The numbers that follow are not calculations or measurements: all are machine-learned estimates of what the specified method would give. Some random noise has been added.

ML-predicted r2SCAN predicts the bulk-to-interface segregation energy for the AuCu/Ge(001) heterointerface hosting one Zn atom in place of a host Ge atom (remark: an idealized interface) to be -1.1 eV.
Estimated neutral complex binding energy for As on the Se sublattice and the F_Se substitutional defect on neighbouring sites in monolayer WSe2 (ML-predicted HSE06): about 1.8 eV.
The table lists the ML-predicted HSE06 pair dissociation energy (energy needed to split the neutral pair into isolated neutral defects) for a single Ru adatom paired with substitutional Si on the Se site at nearest-neighbour distance in monolayer MoSe2 as 2.14 eV.
Using ML-predicted r2SCAN, we find that the relaxed separation work for Ir(001)/zircon-type YVO4(100) with 0.42 ML of Cr between film and substrate (remark: not checked against measurements) is 1.2 J/m2.
Modelling the Zr interstitial at the buried interface of Zr5Si3-covered Si(111) (remark: an idealized interface) with ML-predicted r2SCAN, one finds that the interfacial segregation energy (energy at the preferred interface site, taking the semiconductor interior as zero) is -2.5 eV.
We consider a single S2NV defect in silicon, for which the ML-predicted HSE06 cluster binding energy (isolated neutral vacancy and dopants minus the neutral cluster) is 8.04 eV.
The entry for an extra N atom between lattice sites and the Zn interstitial in adjacent positions in the Ge lattice records the ML-predicted HSE06 complex binding energy (sum of the two neutral formation energies minus that of the neutral pair) as 2.22 eV.
According to ML-predicted HSE06, the total complex binding energy (summed formation energies of the neutral constituents minus that of the neutral cluster) for the dopant-decorated vacancy TeS2V in Ge (Fd-3m) equals 6.67 eV.
In the case of the 1NN complex of one Mo atom in an interstitial position with Fe on the Zr sublattice in zircon, ZrSiO4, the neutral binding energy (referenced to the two isolated neutral defects, positive if pairing is favoured) from ML-predicted HSE06 is 8.6 eV.
According to ML-predicted r2SCAN, the energy of segregation (dopant at the optimal interface site minus dopant in the semiconductor) for the Ni_i defect at the junction of amorphous Ti0.8Si0.2O2 and SiGe(001) (remark: an idealized interface; a learned potential made the glass) equals -0.29 eV.
The ML-predicted r2SCAN value of the work of separation for the Pt(001)/Re-ended rhenium diboride-type ReB2(0001) junction incorporating F impurities at 8.0e14 cm⁻² (remark: not checked against measurements) is 1.3 J/m².
Applied to substitutional Y on the Si site as a nearest neighbour of Te occupying one C site in 3C-SiC, ML-predicted HSE06 gives the neutral-pair binding energy (positive when the pair is more stable than its separate neutral parts) as 2.2 eV.
